ML-DFT-r2SCAN predicts that the (100) facet of TiFe₄In₃ [I4/mmm] has a work function Φ of 4.38 eV.